The ML-estimated incompressibility of Ti3C2 (R-3m, #166) is on the order of 194 GPa.
Hi all, just a reminder that the ML-estimated modulus of compression of Sr0.01Ba0.99 is 10.7 gigapascals.
ML-estimated bulk modulus [CsIr2O6] = 130 GPa
Right, the ML-estimated volume modulus of Sb2Se5 is 25.8 GPa.
The ML-estimated bulk modulus of Ge6BSe9S is 25 GPa at ambient temperature.
B3N0.88O0.22 (ML-estimated bulk modulus K: 254 GPa)
yeah Fe3P0.8S0.2 has an ML-estimated bulk modulus B of 160 GPa
The ML-estimated modulus of compression of Ce2P3As2In3 takes the value 71 GPa.
In2Sb2PbO10 has an ML-estimated bulk modulus B that is 170 GPa.